Estimates from a network trained on simulations for known or invented materials (not calculations):

Cu, dilute solid solution of titanium
functional: ML-DFT (r2SCAN)
heat of solution ΔH_sol from the pure element: 0.26 eV

Zn in I4/mmm, dilute solid solution of tin
functional: ML-DFT (r2SCAN)
heat of solution ΔH_sol from the pure element: 0.80 eV

fcc W, dilute solid solution of titanium
functional: ML-DFT (r2SCAN)
heat of solution ΔH_sol from the pure element: -0.72 eV

Mo in Im-3m, dilute Y solute
functional: ML-DFT (r2SCAN)
heat of solution ΔH_sol from the pure element: 1.68 eV

bcc Cr, dilute solid solution of calcium
functional: ML-DFT (r2SCAN)
heat of solution ΔH_sol from the pure element: 3.74 eV

bcc Ru, dilute solid solution of silicon
functional: ML-DFT (r2SCAN)
heat of solution ΔH_sol from the pure element: -0.87 eV

Nb in P63/mmc, dilute solid solution of antimony
functional: ML-DFT (r2SCAN)
heat of solution ΔH_sol from the pure element: -1.08 eV

Sb in R-3m, dilute solid solution of iridium
functional: ML-r2SCAN+rVV10
heat of solution ΔH_sol from the pure element: 0.82 eV

α-Ta, dilute solid solution of strontium
functional: ML-DFT (r2SCAN)
heat of solution ΔH_sol from the pure element: 4.22 eV